# Estimates from a network trained on simulations for materials that may not exist (not simulated directly)

CaLaTi2O6 (space group P2) by ML-r2SCAN+U shifted to the HSE06 gap -> birefringence Δn at long wavelengths 0.4
Zn2ReO3 (space group C2/c) by ML-r²SCAN -> electronic DOS g(E_F) 0.12 per eV per atom
cadmium thioindate (CdIn2S4) (space group I-42m) by ML-r²SCAN -> m*_h,∥c 1.2 m0
AlWCe (space group Pnma) by ML-r²SCAN -> interband imaginary permittivity ε″ at 1.5 eV 32
Ni5Pd3Pr2 (space group Ibam) by ML-r²SCAN -> R(450 nm) 54 %
In9Zn2Ca3 (space group Immm) by ML-r²SCAN -> V/N 25 Å^3/atom
amorphous In0.63Hf0.37O1.685 by ML-r2SCAN+rVV10 (remark: a learned potential made the glass) -> ⟨CN_cation⟩ 5.9
TiNaRbO3 (space group C2/c), temperature: 300 K by ML-r²SCAN -> lattice thermal conductivity (k_L) 4 W/(m K)
Co4CaSc3 (space group I4/mmm) by ML-r²SCAN -> ρλ along the most favorable axis 16 ×10⁻¹⁶ Ω m²
CrRh3O6 (space group R-3) by ML-HSE -> net magnetization 0.00 T
AsInGe (space group C2/m) by ML-r²SCAN -> interband imaginary permittivity ε″ at 5 eV 10
TiTaGaO6 (space group P4_2nm) by ML-HSE -> α_e 13 Å³ per formula unit